| Crystal | Theory | Result |
|---|---|---|
| Fd-3m Ge(110) on P21/c TaON(100) | ML-r2SCAN+rVV10 with HSE06 band edges | valence band offset Ev(Ge) − Ev(TaON) 2.71 eV |
| P-3m1 MgO2H2(0001)/I-42d CuInSe2(110) heterointerface | ML-r2SCAN+rVV10 with HSE06 band edges | valence band offset Ev(MgO2H2) − Ev(CuInSe2) -0.59 eV |
| Fm-3m SrF2(111) on Pm-3m BaSnO3(110) | ML-r2SCAN+rVV10 with HSE06 band edges | valence band offset Ev(SrF2) − Ev(BaSnO3) -2.57 eV |
| I4_1/amd ZrSiO4(100)/P6_3/mmc MoTe2(0001) heterointerface | ML-r2SCAN+rVV10 with HSE06 band edges | valence band offset Ev(ZrSiO4) − Ev(MoTe2) -3.80 eV |
| F-43m GaP(110)/P-3m1 MgO2H2(0001) heterointerface | ML-r2SCAN+rVV10 with HSE06 band edges | valence band offset Ev(GaP) − Ev(MgO2H2) -0.25 eV |
| Fm-3m BaO(100)/Fddd Sc2Se3(001) heterointerface | ML-r2SCAN+rVV10 with HSE06 band edges | valence band offset Ev(BaO) − Ev(Sc2Se3) -1.41 eV |
| Fm-3m NaI(100)/Pmn2_1 AgCu2PS4(110) heterointerface | ML-r2SCAN+rVV10 with HSE06 band edges | valence band offset Ev(NaI) − Ev(AgCu2PS4) -0.75 eV |
| I4/mmm SrO2(001)/Fm-3m CdF2(110) heterointerface | ML-r2SCAN+rVV10 with HSE06 band edges | valence band offset Ev(SrO2) − Ev(CdF2) 2.86 eV |
| F-43m ZnS(110)/P-3m1 Ge2As2Te5(0001) heterointerface | ML-r2SCAN+rVV10 with HSE06 band edges | valence band offset Ev(ZnS) − Ev(Ge2As2Te5) -1.69 eV |
| P6_3/mmc BN(0001)/R-3m Ca2AsI(10-14) heterointerface, coincidence cell 2 | ML-r2SCAN+rVV10 with HSE06 band edges | valence band offset Ev(BN) − Ev(Ca2AsI) -2.80 eV |
| P-3m1 La2O3(0001)/F-43m GaSb(100) heterointerface, coincidence cell 2 | ML-r2SCAN+rVV10 with HSE06 band edges | valence band offset Ev(La2O3) − Ev(GaSb) -3.44 eV |
| Cmme Pb2OClF(001)/R-3c Al2O3(01-12) heterointerface | ML-r2SCAN+rVV10 with HSE06 band edges | valence band offset Ev(Pb2OClF) − Ev(Al2O3) 0.71 eV |